Estimated by a model fitted to DFT

Task: estimate the ML-estimated r2SCAN+rVV10 result for Ce(001) on TiN(110) (rock salt structure) (remark: this method has passed no lab check, and failed one on pairs that react).
Answer: work of separation 3.4 J m⁻²

Q: What does ML-estimated r2SCAN+rVV10 give for a tetragonal Ba₂OTe (001)/cubic KH (100) stack?
A: The work of separation is 0.2 J m⁻².

Task: estimate the ML-estimated r2SCAN+rVV10 result for a hexagonal Ru (101̄0)/cubic ZnS (110) stack (remark: this method failed a lab check: work of separation).
Answer: work of separation 2 J m⁻²

Task: estimate the ML-estimated r2SCAN+rVV10 result for an Ag (001)/rhombohedral MoB2-structured MoB₂ (011̄2) stack (remark: this method has passed no lab check, and failed one on pairs that react).
Answer: work of separation 2.4 J m⁻²

Q: What does ML-estimated r2SCAN+rVV10 give for a Pt (001)/aluminium diboride-structured YB₂ (101̄1) stack (remark: this method has passed no lab check, and failed one on pairs that react)?
A: The work of separation is 4.4 J m⁻².

Task: estimate the ML-estimated r2SCAN+rVV10 result for a hexagonal BaAgP (101̄0)/cubic ZnSe₂ (100) stack.
Answer: work of separation 0.9 J m⁻²

Q: What does ML-estimated r2SCAN+rVV10 give for a Ga (010)/cubic perovskite-structured SrVO₃ (110) stack (remark: this method has passed no lab check, and failed one on pairs that react)?
A: The work of separation is 1 J m⁻².

Task: estimate the ML-estimated r2SCAN+rVV10 result for a monoclinic SrBi₂O₄ (100)/cubic LiBr (110) stack.
Answer: work of separation 0.3 J m⁻²

Q: What does ML-estimated r2SCAN+rVV10 give for Fm-3m Al(111) on Fd-3m LiGa(110)?
A: The work of separation is 1.3 J m⁻².

Q: What does ML-estimated r2SCAN+rVV10 give for a SiO₂ (001) [I4̄2d]/tetragonal ZnGa₂Se₄ (100) stack?
A: The work of separation is 1 J m⁻².

Task: estimate the ML-estimated r2SCAN+rVV10 result for P-3m1 MgAl2C2(10-11) on Cmc21 Bi2GeO5(110).
Answer: work of separation 1.5 J m⁻²

Q: What does ML-estimated r2SCAN+rVV10 give for a tetragonal CoPt (100)/orthorhombic Mo₂C (111) stack?
A: The work of separation is 4.2 J m⁻².

Q: What does ML-estimated r2SCAN+rVV10 give for a cubic ZrIr₃ (111)/cubic NdPt₂ (111) stack?
A: The work of separation is 4.1 J m⁻².

Task: estimate the ML-estimated r2SCAN+rVV10 result for a rhombohedral Bi (011̄5)/rhombohedral RbDyO₂ (101̄4) stack (remark: this method failed a lab check: work of separation).
Answer: work of separation 0.5 J m⁻²

Task: estimate the ML-estimated r2SCAN+rVV10 result for P63/mmc PdTe(10-10) on Fm-3m Cu(111).
Answer: work of separation 1.8 J m⁻²

Q: What does ML-estimated r2SCAN+rVV10 give for a cubic Ta (110)/orthorhombic Ca₂Si (100) stack (remark: this method failed a lab check: work of separation)?
A: The work of separation is 1.7 J m⁻².

Task: estimate the ML-estimated r2SCAN+rVV10 result for a hexagonal NbGe₂ (0001)/hexagonal Ta₅N₆ (0001) stack.
Answer: work of separation 3 J m⁻²

Q: What does ML-estimated r2SCAN+rVV10 give for Pm-3m ZrRu(110) on Im-3m Ta(111)?
A: The work of separation is 4 J m⁻².

Task: estimate the ML-estimated r2SCAN+rVV10 result for a hexagonal Os (0001)/hexagonal NbAu₂ (101̄1) stack.
Answer: work of separation 4.3 J m⁻²

Q: What does ML-estimated r2SCAN+rVV10 give for a tetragonal Ti₅Te₄ (110)/monoclinic La₂SiO₅ (100) stack (remark: this method failed a lab check: work of separation)?
A: The work of separation is 0.7 J m⁻².

Task: estimate the ML-estimated r2SCAN+rVV10 result for a Pb (001)/spinel-structured ZnAl₂O₄ (001) stack (remark: this method failed a lab check: a work of adhesion's change between two substrates).
Answer: work of separation 0.4 J m⁻²

Task: estimate the ML-estimated r2SCAN+rVV10 result for Cmcm CrB(010) on P-3m1 ZrTe2(0001).
Answer: work of separation 1.6 J m⁻²

Task: estimate the ML-estimated r2SCAN+rVV10 result for a hexagonal Ta₅N₆ (0001)/cubic NaI (110) stack (remark: this method failed a lab check: work of separation).
Answer: work of separation 0.9 J m⁻²

Task: estimate the ML-estimated r2SCAN+rVV10 result for a cubic V₃Sb (100)/hexagonal Ru (0001) stack.
Answer: work of separation 4.4 J m⁻²